Wherever a method is named below, the value is a machine-learned estimate of what it would give, not a calculation or measurement. Some random noise has been added.

For a film of Sn(100) on TaN(001) (rock salt type) with 0.70 ML of fluorine at the interface (remark: not checked against measurements), ML-predicted DFT (r2SCAN) gives the work of separation after relaxation as 0.2 J m-2.
The table lists the ML-predicted DFT (r2SCAN) work of separation (relaxed separated slabs minus the joined interface, per unit area, with the impurity on its preferred side) for an interface holding 3.0 silicon atoms per square nanometre between Nb(110) and anti-CdI2-type Ta2C(0001) (remark: not checked against measurements) as about 3.9 J m-2.
In the case of AgMg(110)/fluorite-type CoSi2(111) with 11.5 boron atoms per square nanometre between film and substrate (remark: not checked against measurements), the relaxed film-substrate work of separation from ML-predicted DFT (r2SCAN) is 1.8 J m-2.
Evaluating the relaxed film-substrate work of separation for Zn(0001) deposited over oxygen at an areal density of 5.2 nm^-2 on TiO2(110) (rutile type) (remark: this method failed a lab check: a work of adhesion's change between two substrates) with ML-predicted r2SCAN+rVV10 gives 1.19 J m-2.
We report the ML-predicted r2SCAN+rVV10 work of separation (relaxed, with the impurity staying on whichever surface gives the lower energy) for an overlayer of Ga(010) on rock salt-type NaF(001) with oxygen impurities at 5.7e14 cm⁻² at the buried interface (remark: this method failed a lab check: a work of adhesion's change between two substrates) as 0.56 J m-2.
We report the ML-predicted r2SCAN+rVV10 separation energy per unit area (after relaxation, impurity kept on the side that minimizes the energy) for Ta-ended ε-Fe2N-type Ta2N(0001) covered first with 5.5 sulfur atoms per square nanometre and then with Sb(0001) (remark: this method has passed no lab check, and failed one on pairs that react) as 0.8 J m-2.
Note on the Ta(110)/Ti-ended Mn5Si3-type Ti5Si3(0001) boundary decorated with 4.2 atoms/nm² of chromium (remark: not checked against measurements): relaxed work of separation (impurity left on the energetically preferred surface) with ML-predicted DFT (r2SCAN) is 3.60 J m-2.
The interfacial work of separation obtained with ML-predicted r2SCAN+rVV10 for the Ga(010)/FeB-type TiSi(001) interface with boron at an areal density of 11.9 nm^-2 (remark: this method has passed no lab check, and failed one on pairs that react) is about 1.5 J m-2.
The ML-predicted DFT (r2SCAN) prediction for the relaxed work of adhesion of the W(110)/Sr-ended cubic perovskite-type SrVO3(001) interface after the addition of 3/4 ML of nitrogen (remark: not checked against measurements) is 1.3 J m-2.
In the case of the In(101)/SiC(11-20) (4H type) interface after the addition of 1.08 ML of fluorine (remark: not checked against measurements), the impurity-modified work of separation from ML-predicted DFT (r2SCAN) is 2.1 J m-2.
Within ML-predicted DFT (r2SCAN), the work of separation (relaxed separated slabs minus the joined interface, per unit area, with the impurity on its preferred side) for the Cu(111)/monoclinic tungsten trioxide-type WO3(010) junction incorporating carbon at a coverage of 0.25 ML (remark: not checked against measurements) comes to 0.64 J m-2.
For reference, the ML-predicted DFT (r2SCAN) work of adhesion (energy per area to part the interface into relaxed surfaces, leaving the impurity where the energy is lower) for a film of TiN(001) on pseudobrookite-type Ta3N5(110) with 1.2e15 atoms/cm² of oxygen at the interface (remark: not checked against measurements) is 0.38 J m-2.
In this work, the relaxed film-substrate work of separation for the Ir(001)/Fe2P-type Pd2Si(0001) stack with 3.7 atoms of carbon per square nanometre between the layers (remark: not checked against measurements) at the ML-predicted DFT (r2SCAN) level is 2.6 J m-2.
ML-predicted DFT (r2SCAN) | Mo(110) bonded to Mo-ended CuAl2-type Mo2B(001) with oxygen at an areal density of 8.2 nm^-2 in between (remark: not checked against measurements) | work of separation | about 2.9 J m-2
